Machine-learning estimates, not calculations

compound	symmetry	system	functional	remark	result
HfO2	Pca21	In on Hf's site next to Si on Hf's site	ML-HSE06	shallow levels aren't counted	(2−/3−) defect level above the top of the valence band 5.21 eV
α-Al2O3	-	Br-vacancy pair (Br_O–Vac_O)	surrogate HSE06	-	binding energy of the complex (energy released on pairing) for (Br_O–Vac_O)^{2+} formed from Br_O^{+} + Vac_O^{+} 0.13 eV
wurtzite GaN	P63mc	Br on N's site next to Ge on Ga's site	estimated HSE06	-	binding energy of the complex (energy released on pairing) for (Br_N–Ge_Ga)^{+} formed from Br_N^{0} + Ge_Ga^{+} 0.36 eV
SiC	P63mc	I migration by the interstitial mechanism, 4H, charge +1	surrogate r2SCAN	-	migration barrier 1.84 eV
alpha-quartz SiO2	P3_221	Hf-Cr pair (Hf_Si–Cr_i)	surrogate HSE06	-	binding energy of the complex (energy released on pairing) for (Hf_Si–Cr_i)^{2+} formed from Hf_Si^{0} + Cr_i^{2+} 0.35 eV